Estimates, from a fitted model

Columns: ML-estimated thermal conductivity [W/(m K)]; ML-estimated highest phonon frequency [cm^-1]; ML-estimated atomic volume [Å³/atom]; ML-estimated bulk modulus [gigapascals]; ML-estimated shear modulus [GPa]
InSiO$_3$ = 13, 943, 13.5, 122, 53
Lu6OsSb2 (space group P-62m) = 4.0, 179, 25, 78, 38.8
Ti$_2$Fe$_3$Si$_2$ = 7.4, 422, 12.5, 193, 111
TeBa$_{0.05}$Mg$_{0.95}$O$_4$ = 8.0, 820, 11.7, 128, 69
SeF$_4$ = 1.3, 756, 15.7, 10.8, 7.0
Ta$_2$Fe$_3$NiCl$_3$O$_9$ = 3.1, 832, 14.8, 75, 34.8
KAg3S2 = 0.47, 251, 22, 40.9, 14.4
LiNiSb = 34, 338, 16.2, 80, 35.8